Surrogate-model predictions for real and hypothetical materials.

Calculations on Li3C12Se in P-3m1, no. 164 with ML-r2SCAN meta-GGA yield a formation energy of -0.24 eV/atom.

With ML-r2SCAN+rVV10, we obtain for La3SbAs in Pnma, no. 62 a formation energy of -1.35 eV/atom.

With ML-r2SCAN meta-GGA, we obtain for Mn2Ga12Co2TcRh4 in P4/mmm, no. 123 a formation energy of -0.39 eV/atom.

With ML-r2SCAN+rVV10, we obtain for LuSI in Pmmn, no. 59 a formation energy of -2.01 eV/atom.